Values estimated by a neural network.

We ran ML-r²SCAN+rVV10 on amorphous niobium bismuth aluminum oxide (Bi/(Nb+Bi+Al) = 0.26, Al/(Nb+Bi+Al) = 0.11) (remark: a learned potential made the glass) and found that its dens. is 5.4 g cm⁻³.

When Zr-Ni metallic glass (11 at.% Ni, balance Zr) is calculated with ML-r2SCAN (remark: a learned potential made the glass), the dens. is 6.7 g cm⁻³.

We ran ML-r²SCAN+rVV10 on amorphous zinc lanthanum oxide (Zn0.85La0.15O1.075) (remark: a learned potential made the glass) and found that its dens. is 5.7 g cm⁻³.

We ran ML-r²SCAN+rVV10 on a-Se-In-As (11 at.% In and 9 at.% As, balance Se) (remark: a learned potential made the glass) and found that its dens. is 4.6 g cm⁻³.